According to ML-r2SCAN+rVV10 and r2SCAN, SbPSe3S [P1] has a max. thickness-shear k² of 8.4 %.